Surrogate-model predictions for real and hypothetical materials (not calculations):

crystal; space group; method; interband ε2 (1 eV)
CuZn4; No. 65; ML-DFT (r2SCAN); 25.7
VMg12Ge3; No. 123; ML-DFT (r2SCAN); 41.2
Sr6Rh2Se; No. 148; ML-DFT (r2SCAN); 16.2
Sr2Mg3Al; No. 166; ML-DFT (r2SCAN); 33.7
SrIr2GeP; I4mm; ML-DFT (r2SCAN); 13.3
FeVW14; No. 65; ML-DFT (r2SCAN); 39.5
YPtCuSi2; No. 119; ML-DFT (r2SCAN); 25.7
Sc2MgGe5; Cmmm; ML-r2SCAN+rVV10; 51.2
LuIrGe; No. 160; ML-DFT (r2SCAN); 23.4
Zr4MoAl3; No. 123; ML-DFT (r2SCAN); 34.9
Sr2Ni4Bi2CN; No. 123; ML-r2SCAN+rVV10; 20.6
Mg3Zn2Ga; No. 12; ML-DFT (r2SCAN); 52.4
HfPtIn2; Cmcm; ML-DFT (r2SCAN); 31.6
Er6Fe4Ag2Ru3; No. 164; ML-DFT (r2SCAN); 40.7
CaCu2Zn2; No. 139; ML-DFT (r2SCAN); 35.7
ordered Ba2Sn0.5Ge0.5Te2Pd3; No. 25; ML-DFT (r2SCAN); 12.8
Y6Au5Ga; Immm; ML-DFT (r2SCAN); 25.8
Y8Ni2W; No. 12; ML-DFT (r2SCAN); 32.6
SrPtCu2; No. 225; ML-DFT (r2SCAN); 17.3
BaZr4Ag18; Pna21; ML-DFT (r2SCAN); 40.5
Cr4CuZn5; No. 123; ML-DFT (r2SCAN); 27.1
CaGeAgZn; No. 216; ML-DFT (r2SCAN); 20.3
ordered Hf0.5Ti2.5Al; No. 55; ML-DFT (r2SCAN); 46.2
Ca2Tl5GaBi5; No. 7; ML-r2SCAN+rVV10; 44.9
Zr12Te5N5O2; No. 25; ML-DFT (r2SCAN); 26.5
NdCrSi3; P63/mmc; ML-DFT (r2SCAN); 24.3
Y2Ir9B6; No. 191; ML-DFT (r2SCAN); 16.7
W3Cr; No. 123; ML-DFT (r2SCAN); 37.6
Y2Zn2Al; Immm; ML-DFT (r2SCAN); 34.7
ZnY6S5; No. 12; ML-DFT (r2SCAN); 24.5
YPtSn; P-62m; ML-DFT (r2SCAN); 16.2
Hf6C2Sb3; I4/mmm; ML-DFT (r2SCAN); 26.4